Task: estimate the ML-r2SCAN+rVV10 result for monolayer HfS2 on Ti(0001).
Answer: unrelaxed interfacial cleavage energy 3.16 J/m^2

Q: What does ML-r2SCAN+rVV10 give for a-C44H56 (at.%, 1.595 g/cc) (remark: a learned potential made the glass)?
A: The E_form is -0.02 eV atom⁻¹.

Task: estimate the ML-HSEsol result for Hg27TeO26 [F-43m].
Answer: estimated Eg 0.06 eV

Task: estimate the ML-r2SCAN+rVV10 with HSE06 band edges result for an Al (111)/Be2C (111) Schottky contact (remark: this method failed a lab check).
Answer: electron Schottky barrier 1.13 eV

Q: What does ML-r2SCAN+rVV10 with HSE06 band edges give for ML MoSSe (Se side down) on a Mg (10-10) electrode (remark: this method failed a lab check)?
A: The electron Schottky barrier is 0.55 eV.

Q: What does ML-r2SCAN+U+rVV10 give for monoclinic NaCa3Ac3CdS3O15 [Cc, No. 9]?
A: The bulk elastic modulus is 93 GPa.

Task: estimate the ML-r2SCAN with HSE06 band edges result for La(Sr) in monoclinic SrScZnTaO6 [Pc, No. 7] (in the growth that favours it most) (remark: further charges may be stable).
Answer: defect formation energy with EF halfway between the VBM and CBM -0.71 eV

Task: estimate the ML-HSE06 + SOC result for Al0.6875Ga0.3125Sb/In0.4375Al0.25Ga0.3125As0.125P0.875 on InP(110) (remark: this method failed a lab check).
Answer: conduction band step from Al0.6875Ga0.3125Sb to In0.4375Al0.25Ga0.3125As0.125P0.875 -0.26 eV